Properties predicted by machine learning for possibly hypothetical materials (not calculations):

We ran ML-r2SCAN on amorphous ScTiOx (Sc:Ti = 66:34) (remark: a learned potential made the glass) and found that its static dielectric constant is 24.